Estimates for ideal, clean interfaces

At the ML-estimated r2SCAN+rVV10 level, rhombohedral B(10-11)/6H SiC(10-10) shows a W$_{sep}$ of 3.6 J m⁻².
According to ML-estimated r2SCAN+rVV10, CsCl-type TbMg(110)/hexagonal close-packed Lu(10-10) has a W$_{sep}$ of 2.1 J m⁻².